Estimates, from a fitted model

# ML-estimated longitudinal sound velocity [km/s]; ML-estimated Debye temperature [K]
Lu0.02Gd0.98 | 2.92, 179
Ni3V2Si3O12 | 8.0, 623
CrSnTe3 | 2.83, 181
Re0.95V0.05 (P63/mmc) | 5.2, 392
Mg2Si0.44Sn0.5225Se0.0275Bi0.01 | 5.8, 416
Eu0.8Ba0.2Cu1.75P2 (I4/mmm, tetragonal) | 4.59, 288
Fe2S3 | 5.1, 376
TiSeSb (F-43m, cubic) | 4.87, 330
Y5Se4 | 4.53, 267
Zn2SnSiAs4 | 4.80, 314
CaRuO2.25S0.75 | 6.2, 390
AlCo2C | 7.0, 540
TiCoSb0.3Bi0.7 | 4.87, 341
Mn1.071Ag0.02Zn0.0089Mg0.0001Te | 3.57, 190
Ir3Al2Mg3O12 | 6.3, 498
Ru6C5 | 7.0, 537
MgSnSb2 | 3.70, 218
PtBa2 | 2.08, 106
Ca3Cr2Ru3O12 | 7.0, 511
Gd3Ti2Cl3O7 (P21) | 5.1, 341
Ce6Tl2BRu2 | 3.25, 168
Fe3.7Ge0.3N0.86 | 5.7, 361
Ni2Ti2AlSb | 6.0, 441
NaF0.5Cl0.5 | 4.99, 379